C6H10Cu4Br4N8S2 (P-1); ML-hybrid DFT (HSE06); estimated band gap: 3.1 eV
ZrNbO4F (P222_1); ML-DFT (r2SCAN); electronic part of the relative permittivity (ε_el): 4.4
LaFe2GeAs (I4mm); ML-DFT (r2SCAN); bulk modulus K: 88 GPa
SrZr(PO4)2 (P-1), N-on-O substitution (N_{O}); ML-r2SCAN with HSE06 band edges (remark: further charges may be stable); ε(−/0) − E_v: 2.2 eV
AgFeSe2 (P-42m); ML-r2SCAN and PBEsol+U; static ε_r: 15
ZrRh3 (Pm-3m), (310) surface; ML-DFT (LDA); E_vac − E_F: 4.6 eV
monolayer MoS2 on Mo(100); ML-r2SCAN+rVV10 with HSE06 band edges (remark: this method failed a lab check); Φ_Bn: 0.8 eV
film of α-MoGe2(001) on tetragonal Si3Ge(110) [diamond structure (100)]; ML-r2SCAN+rVV10 (remark: this method failed a lab check); separation work: 2.7 J/m^2